formula  symmetry  system  theory  result
hexagonal MoOS  P6_3mc  -  ML-r2SCAN+rVV10  hole mass 1.0 m_e
rhombohedral Nd4Si3S12  R3c  -  ML-r²SCAN  hole mass 2.6 m_e
monoclinic KPbTiCl6  C2/c  -  ML-r2SCAN+U+rVV10  hole mass 9 m_e
monoclinic LiReO4 (lithium perrhenate)  C2/m  -  ML-r²SCAN  hole mass 9 m_e
TlPbIn3S6  Fdd2  -  ML-r²SCAN  hole mass 1.3 m_e
monoclinic KBeCl3  C2/m  -  ML-r2SCAN+rVV10  hole mass 4 m_e
UTlMoRhO8  P21  -  ML-r²SCAN  hole mass 4 m_e
Ga2TeS5  P1  -  ML-r2SCAN+rVV10, without spin-orbit coupling, averaged at 300 K, over all directions  mean hole mass 1.9 mₑ
rhombohedral KScIn2Cl6  R-3  carriers: holes  ML-HSE06 with spin-orbit coupling where it matters, averaged at 300 K  mean hole mass in HSE06 2.6 mₑ
Sr4YScAl2Ni4O14  R3m  -  ML-r2SCAN+U  hole mass 2.5 m_e
monoclinic Sr(NH3)2Br2  C2/m  -  ML-r2SCAN+rVV10  hole mass 2.2 m_e
Ba3Co(CN)3  P63/m  -  ML-r2SCAN+rVV10  hole mass 2.5 m_e